Output of a DFT surrogate for real and hypothetical materials

[ML-r²SCAN] monoclinic LuRbSb2O7 (#15), T/K = 300: phonon thermal conductivity of the isotopically pure crystal = 3.20 W/(m K)
[ML-r2SCAN+rVV10] single-layer WSi2N4 supported on TiN(110): unrelaxed work of separation W_sep = 0.68 J m⁻²
[ML-r²SCAN] GaN(000-1)/Mg2Au interface: interfacial energy per unit area (γ_int) = 1.13 J m⁻²
[ML-r²SCAN] monoclinic RhNiP6 (#12), (0 0 1) surface plane: surface formation energy = 0.92 J m⁻²
[ML-r²SCAN] rhombohedral Sc2SeS (#160): bulk modulus = 98 GPa
[ML-r²SCAN] ScBe2C2 (I4/m): predicted band-gap energy = 0.00 eV
[ML-r2SCAN+rVV10 with HSE06 band edges] CuAl2(101)/SnSb2Te4(0001) Schottky contact (remark: this method failed a lab check): ΦBn = -0.17 eV
[ML-r2SCAN+rVV10] Ba2SnTe2SeS2 (P1): me* = 0.36 m₀
[ML-r²SCAN] Ni host with Zr solute at T = 500 K: free energy of solute segregation to grain boundaries = -1.15 eV
[ML-r2SCAN+rVV10] monoclinic Ni2SbH4C6S2N3 (#4), (1 1 1) surface plane, from the bulk band edges: ionization potential = 5.48 eV
[ML-r2SCAN+rVV10 with HSE06 band edges] film of Ga(010) on LaScO3(010) (orthorhombic perovskite structure): ΦBn = 2.60 eV
[ML-r2SCAN+rVV10 with HSE06 band edges] monoclinic SnSr5Se6 (#12), missing Sr atom, in the growth limit that most favours this defect (remark: further charges may be stable): ΔHf (EF = E_VBM + Eg/2) = 0.22 eV
[ML-r²SCAN] monoclinic AcLaO2S (#11): ε(0) = 16.2
[ML-r2SCAN+rVV10] amorphous aluminum hafnium silicon oxynitride (Al0.63Hf0.25Si0.12O0.878N0.538) (remark: a learned potential made the glass): formation energy per atom (E_form) = -2.53 eV atom⁻¹
[ML-r²SCAN] tetragonal AlCuZr4 (#97), (2 1 0) surface plane: surface formation energy = 1.84 J m⁻²
[ML-r²SCAN] monoclinic ZnAg2GeS4 (#7): ε∞ (r2SCAN) = 6.29
[ML-r2SCAN+rVV10 with HSE06 band edges] rhombohedral InZnAsTe (#160), Sn replacing In (remark: further charges may be stable): E(+1/0) - E_VBM = 1.01 eV
[ML-r²SCAN] trigonal ReMgAcO6 (#149): me* = 1.31 m₀
[ML-r2SCAN+U] MnFeBiPdO6 (Cc): me* = 1.45 m₀
[ML-r²SCAN] trigonal Pt6Pd4Zn5Hf5 (#164): predicted band-gap energy = 0.00 eV
[ML-r2SCAN+rVV10 with HSE06 band edges] single-layer HfSe2 supported on VTe2 (remark: this method failed a lab check): ΦBn = 0.27 eV
[ML-r2SCAN with HSE06 band edges] rhombohedral Ga2AsP (#160), Cr replacing Ga (remark: further charges may be stable): E(0/-1) - E_VBM = 0.96 eV
[ML-r²SCAN] amorphous Bi47Si36B17 oxide (remark: a learned potential made the glass): static relative permittivity = 13.5
[ML-r2SCAN+rVV10] triclinic C24H26Mn (#2): me* = 8.8 m₀
[ML-r2SCAN+rVV10 with HSE06 band edges] Sb2S3 (Pnma), C on Sb's site, in the growth that favours it most (remark: further charges may be stable): ΔHf (EF = E_VBM + Eg/2) = 2.16 eV
[ML-r2SCAN+rVV10] triclinic NaMg2(SeO3)2(OH)·H2O (#2): effective mass (holes) = 5.2 m₀
[ML-r2SCAN+rVV10] LiCl(100) deposited on HfSiO4(101) (remark: this method failed a lab check): work per unit area to separate the interface into two free surfaces = 0.92 J m⁻²
[ML-rev-vdW-DF2] Cs3HgSb6P2Cl23 (Pc): predicted band-gap energy = 1.88 eV
[ML-r²SCAN] amorphous Sb84Sc16 oxide (remark: a learned potential made the glass): predicted Eg including tail states = 2.56 eV
[ML-r2SCAN+D3] a-As–Sb–Se (9 at.% As, 38 at.% Sb and 53 at.% Se) (remark: a learned potential made the glass): formation energy per atom (ΔEf) = -0.14 eV atom⁻¹
[ML-r²SCAN] WPt on amorphous ZrO2 (remark: a learned potential made the glass; this method failed a lab check): eWF = 4.43 eV
[ML-r²SCAN] Ir host with Li solute at T = 750 K: free energy of solute segregation to grain boundaries = -0.35 eV